Machine-learning estimates, not calculations

Calculations on the Ag_Mg-Mg_i complex in rock-salt MgO with ML-HSE06 yield an energy gain upon Ag_Mg(-1) + Mg_i(+2) → Ag_Mg–Mg_i(+1) of 1.54 eV. With ML-HSE06, we obtain for the Mo_Al-V_As pair in zinc-blende AlAs a reaction energy gain for Mo_Al(+1) + v_As(+1) → Mo_Al–v_As(+2) of 0.57 eV. Calculations on the 1NN complex of the Te_Ge substitutional defect with a vacant Ge site in diamond-cubic Ge (Fd-3m) with ML-HSE06 (remark: shallow levels aren't counted) yield a transition level above valence band (+1/0) of 0.02 eV. Calculations on a complex of scandium substituting for aluminum and yttrium at an aluminum site in α-Al2O3 with estimated HSE06 yield a reaction energy gain for Sc_Al(+1) + Y_Al(+1) → Sc_Al–Y_Al(+2) of 0.06 eV. With surrogate HSE06, we obtain for a complex of Ca at a Ga site and a N atom at an interstitial site in wurtzite GaN a fixed-charge binding energy (q = +2) of 1.92 eV. Calculations on the nearest-neighbour configuration of an empty P lattice site and an extra K atom between lattice sites in zinc-blende GaP with surrogate HSE06 yield an energy released by the reaction v_P(-1) + K_i(+1) → v_P–K_i(0) of 1.01 eV. Calculations on an extra H atom between lattice sites directly beside Zn occupying one B site in c-BN with ML-HSE06 (remark: shallow levels aren't counted) yield a 0/-2 ionization level above the VBM of 5 eV. With estimated HSE06, we obtain for the P_O-V_Si pair in α-quartz SiO2 a charge-neutral pair binding energy of 7.64 eV. With ML-r2SCAN, we obtain for Pt-site Na with an adjacent Pt vacancy in Pt (Fm-3m) (fcc) a kinetic barrier to long-range diffusion of 1.61 eV. Calculations on a complex of W substituting for Hf and interstitial Ni in monoclinic HfO2 with surrogate HSE06 (remark: shallow levels aren't counted) yield a transition level above valence band (0/-1) of 4.65 eV. With estimated HSE06, we obtain for the nearest-neighbour configuration of one Sc atom in place of a host W atom and substitutional Mg on the W site in bulk 2H-WSe2 a complex binding energy for total charge -1 of 0.89 eV. Calculations on a complex of a Be_Sn substitution and scandium in place of one tin atom in rutile SnO2 with ML-estimated HSE06 yield a neutral complex dissociation energy of 1.26 eV. With ML-HSE06, we obtain for a complex of a Na atom at an interstitial site and interstitial Na in 4H-SiC a binding energy in the neutral charge state of -0.02 eV. With ML-HSE06, we obtain for a nearest-neighbor pair of a Co interstitial and an extra, interstitial Be atom in beta-Ga2O3 a complex binding energy, Be_i(+2) + Co_i(+1) → Be_i–Co_i(+3) of -0.64 eV. With ML-estimated HSE06, we obtain for the Ge_La-Li_i pair in hexagonal La2O3 a binding energy (positive if they attract) (Ge_La(+1) + Li_i(+1) → Ge_La–Li_i(+2)) of 0.42 eV. With ML-estimated HSE06, we obtain for Te on As's site next to interstitial Mn in cubic GaAs a binding energy (positive if they attract) (Te_As(+1) + Mn_i(0) → Te_As–Mn_i(+1)) of 0.07 eV. With estimated HSE06, we obtain for one Be atom in place of a host Ge atom immediately neighbouring I on the O sublattice in quartz-type GeO2 a pair binding energy for a Fermi level at the conduction band's bottom of 2.47 eV. Calculations on a Sn_Al substitution beside oxygen replacing a nitrogen atom in wurtzite AlN with ML-HSE06 yield a binding energy of the pair in charge state 0 of 2 eV. With ML-HSE06, we obtain for S on the N sublattice and a single H interstitial side by side in β-Si3N4 (remark: shallow levels aren't counted) a transition level above valence band (0/-2) of 5.2 eV. With estimated HSE06, we obtain for the nearest-neighbour configuration of an interstitial N atom and the Pt_Si substitutional defect in silicon a binding energy evaluated at mid-gap of 1.47 eV. Calculations on Sr at a site normally held by Zn next to Sn on the Zn sublattice in wurtzite ZnO with ML-HSE06 yield a pair binding energy (Sn_Zn(+1) + Sr_Zn(0) → Sn_Zn–Sr_Zn(+1)) of -0.03 eV. With ML-estimated r2SCAN, we obtain for P migration by the vacancy mechanism in HfSiO4 (I41/amd) (zircon-type, on O's site, paired with a vacancy of O, charge -1) an energy barrier for diffusion (excluding formation) of 3.92 eV. With ML-estimated HSE06, we obtain for the nearest-neighbour configuration of interstitial H and a single Li atom replacing W in tungstenite (WS2) (P63/mmc) a binding energy, neutral complex from neutral partners of 2.45 eV. With surrogate HSE06, we obtain for O on C's site next to interstitial K in C (Fd-3m) a binding energy (attraction positive) for O_C(-2) + K_i(+1) → O_C–K_i(-1) of 5.13 eV.